Surrogate-model predictions

Q: What does surrogate HSE06 give for the nearest-neighbour pair of Mn at an interstitial site and substitutional Si on the Ga site in InGaZnO4 (P2/m) (an ordered alloy) (remark: shallow levels aren't counted)?
A: The ε(+4/+3) referenced to the valence band edge is 0.64 eV.

Task: estimate the estimated HSE result for vanadium (V, which isn't a vacancy) on Ge's site next to interstitial C in diamond-cubic Ge (Fd-3m) (remark: shallow levels aren't counted).
Answer: (-1/0) CTL above the VBM 0.45 eV

Task: estimate the surrogate HSE06 result for the Al_Ca substitutional defect adjacent to B on the Ca sublattice in fluorite CaF2 (remark: shallow levels aren't counted).
Answer: -1/-2 ionization level above the VBM 8.78 eV

Task: estimate the estimated HSE06 result for Ta at a site normally held by Hf and Be at an interstitial site side by side in monoclinic HfO2 (P21/c) (remark: shallow levels aren't counted).
Answer: transition level above valence band (-1/-2) 5.59 eV

Q: What does estimated HSE06 give for C at an interstitial site with a single Ga atom replacing C as its nearest neighbour in C (Fd-3m) (remark: shallow levels aren't counted)?
A: The transition level for +1/0 relative to the VBM is 1.58 eV.

Q: What does ML-estimated HSE06 give for a complex of a C atom occupying a Zr site and interstitial Li in monoclinic ZrO2 (remark: shallow levels aren't counted)?
A: The transition level above valence band (+3/+2) is 0.26 eV.

Q: What does ML-predicted HSE06 give for Sn on the Ge sublattice in the first coordination shell of one S atom in place of a host O atom in α-quartz GeO2 (remark: shallow levels aren't counted)?
A: The location of ε(+3/+2) above the valence band edge is 0.56 eV.

Q: What does ML-predicted HSE06 give for substitutional S on the O site and the Li_i defect on neighbouring sites in wurtzite BeO (remark: shallow levels aren't counted)?
A: The position of the +1/-1 level above the VBM is 7.85 eV.